Surrogate-model predictions

formula; space group; case; theory; remark; result
zinc-blende cadmium telluride; -; fluorine-nitrogen pair (F_Te–N_i); estimated hybrid DFT (HSE06); -; binding energy (positive if they attract) (F_Te(+1) + N_i(0) → F_Te–N_i(+1)) 0.81 eV
wurtzite AlN; P63mc; vacancy of N next to interstitial Mn; ML-predicted hybrid DFT (HSE06); shallow levels aren't counted; transition level above valence band (+3/+2) 1.18 eV
HfZrO4 (HZO); #7; beryllium-lithium pair (Be_Hf–Li_Hf), chemically ordered alloy; ML-estimated hybrid DFT (HSE06); shallow levels aren't counted; transition level above valence band (-1/-2) 1.56 eV
rock-salt magnesium oxide; -; copper-hydrogen pair (Cu_i–H_i); surrogate hybrid DFT (HSE06); -; binding energy (positive if they attract) (Cu_i(+1) + H_i(-1) → Cu_i–H_i(0)) 1.24 eV
ZnSe (zinc selenide); #216; S_i migration, zinc-blende, charge state -2; surrogate DFT (r2SCAN); -; migration barrier 1.14 eV
BN; F-43m; Al migration by the interstitial mechanism, zinc-blende, charge -1; ML-predicted hybrid DFT (HSE06); -; migration barrier 2.58 eV
ZnTe; F-43m; Se migration by the vacancy mechanism, zinc-blende, on Te's site, paired with a vacancy of Te, charge 0; ML-estimated hybrid DFT (HSE06); -; migration barrier 2.12 eV
argutite (germania); -; arsenic-carbon pair (As_O–C_Ge); surrogate hybrid DFT (HSE06); -; binding energy (positive if they attract) (As_O(-1) + C_Ge(0) → As_O–C_Ge(-1)) 1.62 eV